Machine-learning estimates, not calculations

{"compound": "VRh₃ (100) [Pm-3m] deposited on NiAs (10-10) [P6₃/mmc]", "method": "estimated r2SCAN+rVV10", "work of separation W_sep [J/m^2]": 3.33}
{"compound": "V₂AlC (0001) [P6₃/mmc] deposited on NiO (100) [Fm-3m]", "method": "estimated r2SCAN+rVV10", "remark": "this method failed a lab check: work of separation", "work of separation W_sep [J/m^2]": 1.64}
{"compound": "FeAl₆ (111) [Cmcm] deposited on Pt₂Si (101) [I4/mmm]", "method": "estimated r2SCAN+rVV10", "work of separation W_sep [J/m^2]": 2.86}
{"compound": "Pb(001) on GeO2(110) (rutile structure)", "method": "estimated r2SCAN+rVV10", "remark": "this method failed a lab check: a work of adhesion's change between two substrates", "work of separation W_sep [J/m^2]": 0.69}